Formula & Space group & System & Theory & Remark & Result \\
\hline
CuAlCl4 & P-42c & interstitial H & ML-hybrid DFT (HSE06) & further charges may be stable & acceptor ionization energy (0/−1) 2.10 eV \\
P3InO6 & Pnnm & (110) surface & ML-DFT (r2SCAN) & - & IP 6.14 eV \\
(100) Cs$_3$NpO$_2$Br$_4$ surface & C2/c, no. 15 & from the bulk band edges & ML-hybrid DFT (HSE06) & - & IP 5.31 eV \\
Si$_{0.55}$Mg$_{0.4}$Sc$_{0.05}$O$_{1.575}$ glass & - & - & ML-DFT (r2SCAN) & a learned potential made the glass & predicted E$_g$ including tail states 4.35 eV \\
(001) LiSc$_2$Zn$_4$Si surface & P4/mmm, no. 123 & - & ML-DFT (PBEsol) & - & surface energy 1.34 J/m^2 \\
Na$_2$SiS$_3$ & Cc, no. 9 & antisite sulfur on the silicon sublattice (S$_{Si}$) & ML-hybrid DFT (HSE06) & further charges may be stable & acceptor ionization energy (0/−1) 2.12 eV \\
Cr(110) on Y2SiO5(001) (X2 oxyorthosilicate structure) & - & - & ML-r²SCAN+rVV10 with HSE06 band edges & - & Schottky barrier Φ$_n$ 2.65 eV \\
InGaAs (In content 12.5%)/AlGaAs (Al content 62.5%) heterojunction on a (001) GaSb substrate & - & - & ML-HSE06 with spin–orbit coupling & this method failed a lab check & conduction-band offset (Al$_{0.625}$Ga$_{0.375}$As minus In$_{0.125}$Ga$_{0.875}$As) 0.64 eV \\
(101) Al$_2$Sn$_2$B$_2$As$_2$Rh$_5$ surface & C2, no. 5 & - & ML-DFT (r2SCAN) & - & workfunction 4.72 eV \\
BaMgGaCuTe$_4$ & R3, no. 146 & at T = 300 K & ML-r²SCAN+rVV10 & - & isotopically pure κ$_{ph}$ 0.88 W/m-K \\
Ba$_2$Ag$_2$SeO$_2$ & C2/m, no. 12 & - & ML-r²SCAN+rVV10 & without LO-TO splitting & highest-frequency Γ mode without LO–TO splitting 445 1/cm \\
TiCrMn & Amm2, no. 38 & Mn–Cr exchange defect, charge: 0 & ML-DFT (r2SCAN) & - & formation energy of a pair of neighbouring anti-site defects 0.01 eV \\